Output of a DFT surrogate for materials that may not exist.

With ML-r²SCAN, we obtain for La6Tc9TeAs3P5 (space group #146) a formation energy of -1.02 eV/atom.
With ML-r²SCAN, we obtain for KSbSi2O7 (space group #100) an electronic contribution to the dielectric constant of 2.78.
With ML-r²SCAN+rVV10, we obtain for the (001) face of Ca2ZnBiP (space group #11) a γ_surf of 0.64 J m⁻².
Calculations on ZnO (10-10) covered by RuB2 with ML-r²SCAN with HSE06 band edges (remark: this method failed a lab check) yield an n-SBH of -0.21 eV.
Calculations on LiRhInNi (space group #216) with ML-r²SCAN yield a formation energy of -0.30 eV/atom.
Calculations on Fm-3m Cs2ZrCl6 (110) with a P6/mmm LaCu2 (10-10) overlayer with ML-r²SCAN+rVV10 (remark: this method failed a lab check) yield a work of interfacial separation of 0.56 J m⁻².
With ML-r²SCAN, we obtain for a crystalline TiTaN2/a-ZrO2 gate stack (remark: a learned potential made the glass; this method failed a lab check) a gate electrode EWF of 3.65 eV.
With ML-r²SCAN+U, we obtain for K2Fe(SeO3)2 (space group #166) an effective mass of holes of 17.7 m_e.
Calculations on In2ThBr6 (space group #15) with ML-r²SCAN+rVV10 yield a bulk modulus B0 of 17.9 GPa.
With ML-r²SCAN+rVV10 with HSE06 band edges, we obtain for Fm-3m CaO(100) on P21/c TaON(100) a valence band lineup (film measured from the substrate) of 1.46 eV.
With ML-r²SCAN+rVV10 with HSE06 band edges, we obtain for F-43m GaSb (111)A covered by P6_3/mmc TaS2 (0001) (remark: this method failed a lab check) an n-SBH of 0.57 eV.
With ML-r²SCAN, we obtain for the (001) face of CoPd2ZrO6 (space group #15) a γ_surf of 1.23 J m⁻².